Estimates for ideal, clean interfaces

{"formula": "R-3m NaHoS2(0001) on P63/mmc SrIn2P2(0001)", "xc": "surrogate r2SCAN+rVV10", "work of separation [J/m²]": 0.9}
{"formula": "Fd-3m LaMg2(111) on P63/mmc K3Bi(10-10)", "xc": "surrogate r2SCAN+rVV10", "remark": "this method failed a lab check: work of separation", "work of separation [J/m²]": 0.71}
{"formula": "cubic Rb₂Te (111) with an α2-Ti₃Al (0001) overlayer", "xc": "surrogate r2SCAN+rVV10", "remark": "this method failed a lab check: work of separation", "work of separation [J/m²]": 0.96}
{"formula": "P4/mmm CuAu(001) on Pm-3n V3Sn(100)", "xc": "surrogate r2SCAN+rVV10", "work of separation [J/m²]": 3.8}
{"formula": "R-3m LiPb(11-20) on Pnma PtGe(001)", "xc": "surrogate r2SCAN+rVV10", "work of separation [J/m²]": 1.45}
{"formula": "tetragonal CuGaSe₂ (110) with a zircon-type TbVO₄ (100) overlayer", "xc": "surrogate r2SCAN+rVV10", "work of separation [J/m²]": 0.56}
{"formula": "Ba (110)/zinc blende-structured BN (110) interface", "xc": "surrogate r2SCAN+rVV10", "remark": "this method failed its lab check", "work of separation [J/m²]": 1.34}
{"formula": "Fm-3m Ag(100) on R-3m Ba3As2O8(0001)", "xc": "surrogate r2SCAN+rVV10", "remark": "this method failed a lab check: work of separation", "work of separation [J/m²]": 0.43}
{"formula": "Pnma NiGe(101) on Pnma MoGe2(001)", "xc": "surrogate r2SCAN+rVV10", "work of separation [J/m²]": 3.12}
{"formula": "P6222 NbGe2(10-11) on F-43m BN(100)", "xc": "surrogate r2SCAN+rVV10", "remark": "this method failed a lab check: work of separation", "work of separation [J/m²]": 2.51}
{"formula": "CuZn(110) on V-ended V3Si(111) (A15 structure)", "xc": "surrogate r2SCAN+rVV10", "remark": "this method has passed no lab check, and failed one on pairs that react", "work of separation [J/m²]": 3.61}
{"formula": "rhombohedral KSmS₂ (0001) with an orthorhombic PtSi (101) overlayer", "xc": "surrogate r2SCAN+rVV10", "remark": "this method failed a lab check: work of separation", "work of separation [J/m²]": 0.37}
{"formula": "MAX-phase Ti₂AlN (0001) with a hexagonal YCu₅ (0001) overlayer", "xc": "surrogate r2SCAN+rVV10", "work of separation [J/m²]": 4.38}
{"formula": "P4/nmm LaOF(101) on P-3m1 ThCu2P2(0001)", "xc": "surrogate r2SCAN+rVV10", "work of separation [J/m²]": 1.08}
{"formula": "hexagonal GaN (112̄0) with an orthorhombic Bi₂TeO₆ (010) overlayer", "xc": "surrogate r2SCAN+rVV10", "work of separation [J/m²]": 2.75}
{"formula": "tetragonal Pd₄S (100) with a hexagonal AlB₂ (101̄2) overlayer", "xc": "surrogate r2SCAN+rVV10", "work of separation [J/m²]": 4.14}
{"formula": "monoclinic HfS₃ (001) with an orthorhombic BaTiO₃ (010) overlayer", "xc": "surrogate r2SCAN+rVV10", "work of separation [J/m²]": 0.4}
{"formula": "α-Pt₂Si (100) with a cubic LaPd₃ (111) overlayer", "xc": "surrogate r2SCAN+rVV10", "work of separation [J/m²]": 2.85}
{"formula": "hexagonal Ru (101̄0) with a cubic TaIr₃ (100) overlayer", "xc": "surrogate r2SCAN+rVV10", "work of separation [J/m²]": 6.33}
{"formula": "Pm-3m YbHg(100) on F-43m SiC(110)", "xc": "surrogate r2SCAN+rVV10", "remark": "this method failed a lab check: work of separation", "work of separation [J/m²]": 2.47}
{"formula": "monoclinic CuAl (001) with a tetragonal ZrH₂ (101) overlayer", "xc": "surrogate r2SCAN+rVV10", "work of separation [J/m²]": 2.23}
{"formula": "Fe (110)/BiOCl (001) interface", "xc": "surrogate r2SCAN+rVV10", "remark": "this method failed a lab check: a work of adhesion's change between two substrates", "work of separation [J/m²]": 0.71}
{"formula": "C2/c Ta6S(001) on I4/mcm Ta2B(211)", "xc": "surrogate r2SCAN+rVV10", "work of separation [J/m²]": 4.64}
{"formula": "Fm-3m Co2MnAl(110) on Pm-3m TiIr3(110)", "xc": "surrogate r2SCAN+rVV10", "work of separation [J/m²]": 5.13}
{"formula": "Fd-3m NdMg2(110) on Fddd TiSi2(010)", "xc": "surrogate r2SCAN+rVV10", "work of separation [J/m²]": 2.39}
{"formula": "orthorhombic Ca₂Sn (100) with a hexagonal Hf (101̄0) overlayer", "xc": "surrogate r2SCAN+rVV10", "remark": "this method failed a lab check: work of separation", "work of separation [J/m²]": 1.99}
{"formula": "Co(0001) on TiSi2(001) (C49 structure)", "xc": "surrogate r2SCAN+rVV10", "remark": "this method has passed no lab check, and failed one on pairs that react", "work of separation [J/m²]": 3.97}
{"formula": "cubic TmAu (100) with a hexagonal Dy (101̄0) overlayer", "xc": "surrogate r2SCAN+rVV10", "work of separation [J/m²]": 2.8}
{"formula": "P-6m2 WC(10-10) on Pm-3m VRh3(100)", "xc": "surrogate r2SCAN+rVV10", "work of separation [J/m²]": 5.65}
{"formula": "orthorhombic Co₂Si (001) with an A15 Nb₃Te (111) overlayer", "xc": "surrogate r2SCAN+rVV10", "work of separation [J/m²]": 4.42}
{"formula": "cubic K₂PdCl₆ (111) with an α-W (110) overlayer", "xc": "surrogate r2SCAN+rVV10", "remark": "this method failed a lab check: work of separation", "work of separation [J/m²]": 1.77}
{"formula": "Be(0001) on Pd2Si(10−11) (Fe2P structure)", "xc": "surrogate r2SCAN+rVV10", "remark": "this method has passed no lab check, and failed one on pairs that react", "work of separation [J/m²]": 2.56}